Approximate values: calculated results with some random noise added.

If approximate r²SCAN+rVV10 with HSE06 band edges is used for a tetragonal Sn (101)/paraelectric BaAl2O4 (0001) stack (remark: this method failed a lab check: a barrier's change between two metals on one substrate), the resulting barrier height ΦBn is about 1.4 eV.
For reference, the approximate r2SCAN E(+1/0) - E_VBM for the N_{O}-La_{Zr} associate in monoclinic ZrO2 (P2_1/c) is 1.3 eV.
Using approximate HSE06, we find that the E_CBM - E(−3/−4) for the Ti_{Al}-C_{Al} associate in sapphire (Al2O3) (remark: C_Al–Ti_Al(-3) has rearranged away from the named sites; C_Al–Ti_Al(-4) has rearranged away from the named sites; the host may rearrange around C_Al–Ti_Al(-4)) is about 1.7 eV.
If approximate r²SCAN with HSE06 band edges is used for IrO2 on SiGe(001) (remark: this method failed its lab check), the resulting barrier height ΦBp is 0.4 eV.
Checked the approximate r2SCAN lowest energy found relative to the nearest-neighbour configuration for defects 3.49 Å apart in charge state +1 for the V_{O}-Ga_{Ti} associate in rutile TiO2 (remark: sensitive to the host's soft mode) and got 0.2 eV.
Note that the approximate r2SCAN metastable acceptor ionization energy (0/−1) for C on O's site next to interstitial Li in β-Ga2O3 (C2/m) is 2.2 eV.
In the approximate HSE06 description of B_Ge or B_Si at the Ge/Si0.25Ge0.75(001) heterointerface (1.59×10¹⁴ per cm²) (remark: the alloy is an ordered stand-in), the E(solute at interface) − E(solute in bulk Si0.25Ge0.75) is about -0.17 eV.
For Si on Ga's site next to interstitial H in CuAu-I ordered InGaAs2 (P-4m2, an ordered alloy), the binding energy of the complex ((Si_{Ga}-H_{i})^× formed from Si_{Ga}^• + H_{i}^• + 2 e⁻, energy cost of separating the pair) expected from approximate HSE06 is about 0.6 eV.
In this work, the E_CBM - E(0/−1) for the V_{N}-V_{B} associate in h-BN at the approximate HSE06 level is about 3.54 eV.
With the approximate PBE0 functional, the E(−1/−2) - E_VBM for Hf on Al's site next to Si on Al's site in θ-Al2O3 (C2/m) works out to 6.51 eV.
Approximate r2SCAN upper limit on E_mig for 3D diffusion for Li migration by the interstitial mechanism in La2O3 (P-3m1, hexagonal, charge +1) (remark: The lowest form's or the saddle's largest moves, in the smaller cell and then in HSE06, add up to over 0.8 Å, so HSE06's value is less sure): 1.25 eV.
Going by approximate HSE06+SOC, the valence-band edge of In0.0625Ga0.9375Sb above that of AlP0.125Sb0.875 for an In0.0625Ga0.9375Sb/AlP0.125Sb0.875 heterostructure grown on GaSb(001) should be 0.6 eV.
Approximate HSE06 | the N_{S}-N_{S} associate in molybdenite (MoS2) (P6_3/mmc) (remark: N_S–N_S(-2) has its parts in two layers) | metastable E(−1/−2) - E_VBM | 0.9 eV
Based on approximate HSE06, the conduction-band edge of InAs above that of GaSb for the junction between the InAs layer and the underlying (001)-oriented GaSb is estimated at about -0.8 eV.
Result for a GaSb/Al0.875Ga0.125As0.5Sb0.5 heterostructure grown on GaSb(001), approximate HSE06+SOC level, valence-band edge of GaSb above that of Al0.875Ga0.125As0.5Sb0.5: about 0.5 eV.
If you need the work per unit area to separate the interface into two free surfaces for cubic BaO (100) deposited on cubic BP (100), approximate r²SCAN+rVV10 gives 1.57 J/m².
